- Ir5Sc3Si2 (space group P4/mbm): ML-r²SCAN predicted band gap Eg 0.00 eV
- Zr3CBiN (space group P-3m1), (01-13) surface plane: ML-RPBE *CO adsorption energy ΔE from RPBE -1.48 eV
- Cr8Mg3La (space group P3m1): ML-r²SCAN free-carrier plasma frequency 1.63 eV
- NiAgSi (space group Pnma): ML-r²SCAN incompressibility 145 GPa